- Cl6CsInPb [P312]: ML-r²SCAN+rVV10 shifted to the HSE06 gap refractive index at 589 nm 1.75
- C20H28CoRb2O26 [P-1]: ML-r²SCAN+U+rVV10 shifted to the HSE06 gap refractive index at 589 nm 1.71
- Al2O4Sr [P212121]: ML-r²SCAN shifted to the HSE06 gap refractive index at 589 nm 1.65
- (CS2)(S12) [R-3m]: ML-r²SCAN+rVV10 shifted to the HSE06 gap refractive index at 589 nm 2.34
- C6H4BO2Cl [C2/c]: ML-r²SCAN+rVV10 shifted to the HSE06 gap refractive index at 589 nm 1.82
- CaInPTe [P63mc]: ML-r²SCAN+rVV10 shifted to the HSE06 gap refractive index at 589 nm 3.24
- F3Sc [Cmcm]: ML-r²SCAN shifted to the HSE06 gap refractive index at 589 nm 1.47
- Ca8Co2Re3Ag3H24 [P63/mmc]: ML-r²SCAN shifted to the HSE06 gap refractive index at 589 nm 2.69
- Cl7Ga2K [Pna21]: ML-r²SCAN+rVV10 shifted to the HSE06 gap refractive index at 589 nm 1.70
- BiF6OTa [Aem2]: ML-r²SCAN shifted to the HSE06 gap refractive index at 589 nm 1.72
- Ga3In2O12Y3 garnet: ML-r²SCAN shifted to the HSE06 gap refractive index at 589 nm 1.93
- NaCu2AmH8 [I422]: ML-r²SCAN shifted to the HSE06 gap refractive index at 589 nm 2.76